Properties predicted by machine learning for materials that may not exist (not first-principles results).

With ML-RPBE, we obtain for the (100) facet of orthorhombic CuAsS [Pnma, no. 62] a DFT (RPBE) adsorption energy for O* of 1.74 eV. Calculations on orthorhombic Ir$_{2}$O$_{3}$Cl$_{3}$ [Amm2, no. 38] with ML-HSE yield a predicted band gap E$_{g}$ of 0.00 eV. With ML-r²SCAN+rVV10 with HSE06 band edges, we obtain for P4$_{2}$/mnm germanium dioxide (110) with an I4/mcm Pt$_{3}$Ge(101) overlayer (remark: this method failed a lab check) an E$_{c}$ − E$_{F}$ at the interface of 0.63 eV. Calculations on the β-Al$_{0.5}$Ga$_{1.5}$O$_{3}$/β-AlIn$_{0.5}$Ga$_{0.5}$O$_{3}$ heterojunction, pseudomorphic on β-Ga$_{2}$O$_{3}$(010) with an ML model of a dielectric-dependent hybrid with spin–orbit coupling (remark: this method failed a lab check) yield a conduction band step from β-Al$_{0.5}$Ga$_{1.5}$O$_{3}$ to β-AlIn$_{0.5}$Ga$_{0.5}$O$_{3}$ of -0.44 eV. With ML-HSE, we obtain for Mg$_{25.2}$Ga$_{16.2}$Al$_{3.6}$O$_{55}$ glass (remark: a learned potential made the glass) a predicted electronic gap counting tail states of 4.27 eV. Calculations on Ibam Ba$_{2}$ZnBi$_{2}$(011) with a Pnma nickel germanide (001) overlayer with ML-r²SCAN+rVV10 with HSE06 band edges (remark: this method failed a lab check) yield an E$_{c}$ − E$_{F}$ at the interface of 0.21 eV. With ML-r²SCAN+U, we obtain for triclinic Ni$_{2}$TaMgLi$_{12}$Sb$_{2}$O$_{18}$ [P$\bar{1}$, no. 2] an effective mass of electrons of 5.7 m_e. With ML-r²SCAN+rVV10 with HSE06 band edges, we obtain for P on S's site in SrS [Fm-3m] (in the growth that favours it most) (remark: further charges may be stable) a formation energy ΔE$_{f}$ with the Fermi level at the center of the bandgap of 0.97 eV.